# Machine-learning estimates for known or invented materials

Within an ML model of a dielectric-dependent hybrid + SOC, SrSnO3/BiSc0.25In0.75O3 on KTa0.25Nb0.75O3(001) (remark: this method failed a lab check) is found to have a hole barrier from the first layer into the second of -1.58 eV.
Sr3Sc2Ga2O9 [#1] was studied in ML-HSE06, where its predicted band gap equals 5.30 eV.